A fitted model's guesses for possibly hypothetical materials (not simulated directly):

ML-r2SCAN+U run on VRhSe4 (P2/m) finished: imaginary part of the interband dielectric function at 0.75 eV = 17.9
ML-DFT (r2SCAN) run on Pb2MgTaO6 (No. 31) finished: imaginary part of the interband dielectric function at 0.75 eV = 1.05
ML-DFT (r2SCAN) run on Sc2NiS (No. 166) finished: imaginary part of the interband dielectric function at 0.75 eV = 30.8
ML-DFT (r2SCAN) run on Ba4Cd6InPd (R-3m) finished: imaginary part of the interband dielectric function at 0.75 eV = 47.1
ML-DFT (r2SCAN) run on NaCu4PdAu5 (No. 10) finished: imaginary part of the interband dielectric function at 0.75 eV = 38.2
ML-DFT (r2SCAN) run on Y5Pt4Zn (P4mm) finished: imaginary part of the interband dielectric function at 0.75 eV = 33.0
ML-DFT (r2SCAN) run on IrGe (No. 62) finished: imaginary part of the interband dielectric function at 0.75 eV = 12.0
ML-DFT (r2SCAN) run on Y2CuZr2Sn4 (No. 65) finished: imaginary part of the interband dielectric function at 0.75 eV = 35.5
ML-DFT (r2SCAN) run on Pd3Mg7Rh4 (No. 12) finished: imaginary part of the interband dielectric function at 0.75 eV = 39.4
ML-DFT (r2SCAN) run on Al3Cr2Pt2Au (No. 188) finished: imaginary part of the interband dielectric function at 0.75 eV = 36.6
ML-DFT (r2SCAN) run on ScPd9Si2 (P4/mmm) finished: imaginary part of the interband dielectric function at 0.75 eV = 39.0
ML-r2SCAN+rVV10 run on BaAl2Sb (No. 99) finished: imaginary part of the interband dielectric function at 0.75 eV = 11.9
ML-DFT (r2SCAN) run on Sb8PSe3Te4 (R-3m) finished: imaginary part of the interband dielectric function at 0.75 eV = 28.5
ML-DFT (r2SCAN) run on ScHf2Zn (No. 139) finished: imaginary part of the interband dielectric function at 0.75 eV = 48.1
ML-DFT (r2SCAN) run on Zr4PtAg (No. 65) finished: imaginary part of the interband dielectric function at 0.75 eV = 48.5
ML-DFT (r2SCAN) run on Ba2Pd3GaAl4 (No. 115) finished: imaginary part of the interband dielectric function at 0.75 eV = 50.2
ML-DFT (r2SCAN) run on Zr4CuZnAl2 (No. 166) finished: imaginary part of the interband dielectric function at 0.75 eV = 36.5
ML-DFT (r2SCAN) run on ZrCa2Ni (No. 63) finished: imaginary part of the interband dielectric function at 0.75 eV = 41.5
ML-DFT (r2SCAN) run on Zr4PtAu (Cmmm) finished: imaginary part of the interband dielectric function at 0.75 eV = 48.2
ML-DFT (r2SCAN) run on NiCu3Zn2 (No. 47) finished: imaginary part of the interband dielectric function at 0.75 eV = 34.6
ML-DFT (r2SCAN) run on Zr6As2PS4 (No. 10) finished: imaginary part of the interband dielectric function at 0.75 eV = 30.9
ML-DFT (r2SCAN) run on MoCr2Cu9 (No. 123) finished: imaginary part of the interband dielectric function at 0.75 eV = 57
ML-r2SCAN+rVV10 run on Y2SnAs (No. 63) finished: imaginary part of the interband dielectric function at 0.75 eV = 14.4
ML-DFT (r2SCAN) run on SrTaPd6 (P4/mmm) finished: imaginary part of the interband dielectric function at 0.75 eV = 13.1
ML-DFT (r2SCAN) run on Ti3Pd12In (No. 123) finished: imaginary part of the interband dielectric function at 0.75 eV = 24.7
ML-DFT (r2SCAN) run on Y3Ag2Ir (No. 164) finished: imaginary part of the interband dielectric function at 0.75 eV = 42.0
ML-DFT (r2SCAN) run on BaMgInPt2 (No. 11) finished: imaginary part of the interband dielectric function at 0.75 eV = 44.7
ML-DFT (r2SCAN) run on Sr21Ca3Al2Cu14Sn24 (No. 63) finished: imaginary part of the interband dielectric function at 0.75 eV = 19.2
ML-DFT (r2SCAN) run on La2Ir3ZnTi4 (No. 115) finished: imaginary part of the interband dielectric function at 0.75 eV = 46.0
ML-DFT (r2SCAN) run on YSr11 (I41/amd) finished: imaginary part of the interband dielectric function at 0.75 eV = 36.9
ML-DFT (r2SCAN) run on LaPdZn2Ge (Imm2) finished: imaginary part of the interband dielectric function at 0.75 eV = 37.2
ML-DFT (r2SCAN) run on In6PtS5 (C2/m) finished: imaginary part of the interband dielectric function at 0.75 eV = 16.7